Surrogate-model predictions

* HfSiO4 (I41/amd), interstitially diffusing Sb in charge state 0, zircon-type: ML-predicted r2SCAN migration barrier 0.45 eV
* wurtzite GaN (P63mc), C_Ga-Ga_i complex: ML-HSE06 (remark: shallow levels aren't counted) thermodynamic charge transition level (+4/+2) from the valence band 0.95 eV
* wurtzite AlN, Ag in interstitial configuration with charge +2: ML-predicted HSE06 long-range migration barrier 1.05 eV
* ZnSe (F-43m), S_Se bound to a nearest-neighbour Se vacancy with charge +2, zinc-blende: ML-predicted r2SCAN migration barrier 1.57 eV
* silicon, Al on interstitial sites [+3]: ML-predicted r2SCAN kinetic barrier to long-range diffusion 1.09 eV
* monoclinic HfO2 (P21/c), substitutional Ag on the Hf sublattice paired with a F atom at an interstitial site: ML-HSE06 binding energy (attraction positive) for Ag_Hf(-3) + F_i(-1) → Ag_Hf–F_i(-4) -0.09 eV
* ZrO2 (P42/nmc), Cr on interstitial sites with charge +4, tetragonal: estimated r2SCAN migration barrier 2.27 eV
* corundum (Al2O3), extra Cu atom between lattice sites and Mn occupying one Al site side by side: ML-predicted HSE06 (remark: shallow levels aren't counted) transition level above valence band (+2/+1) 2.32 eV
* ZnS (F-43m), Pd in interstitial configuration in the +1 charge state, zinc-blende: ML-predicted r2SCAN diffusion barrier 0.34 eV
* β-Ga2O3, one In atom in place of a host Ga atom immediately neighbouring Si occupying one O site: ML-predicted HSE06 (remark: shallow levels aren't counted) ε(0/-1) referenced to the valence band edge 3.52 eV
* rock-salt MgO, one Re atom in place of a host Mg atom next to a single Nb atom replacing Mg: ML-predicted HSE06 binding energy (attraction positive) for Nb_Mg(+3) + Re_Mg(+3) → Nb_Mg–Re_Mg(+6) -3.11 eV
* 3C-SiC, first-neighbour pair formed by one Se atom in place of a host C atom and N occupying one C site: estimated HSE06 (remark: shallow levels aren't counted) energy of the +2/+1 transition above the valence band top 1.88 eV